Machine-learning estimates, not calculations

With ML-r2SCAN+rVV10, we obtain for Fm-3m ScB12(110) on Fd-3m LuIr2(110) an ideal work of separation of 5.21 J/m².
Calculations on Er2O2Se(0001) deposited on Rb2S3(110) with ML-r2SCAN+rVV10 yield an ideal work of separation of 0.34 J/m².
Calculations on V2O5(001) deposited on Ac2O3(0001) with ML-r2SCAN+rVV10 yield an ideal work of separation of 1.76 J/m².
Calculations on NaF(100) deposited on ZnSnSb2(100) with ML-r2SCAN+rVV10 yield an ideal work of separation of 0.19 J/m².
With ML-r2SCAN+rVV10, we obtain for CaBr2(100) deposited on TeO3(01-12) an ideal work of separation of 1.02 J/m².
With ML-r2SCAN+rVV10, we obtain for HfSi2(010) deposited on CrN(100) (remark: this method failed a lab check: work of separation) an ideal work of separation of 2.18 J/m².
Calculations on ScGe(111) deposited on BaAgP(10-10) with ML-r2SCAN+rVV10 (remark: this method failed a lab check: work of separation) yield an ideal work of separation of 0.98 J/m².
With ML-r2SCAN+rVV10, we obtain for ScSb(100) deposited on Tc(0001) an ideal work of separation of 2.57 J/m².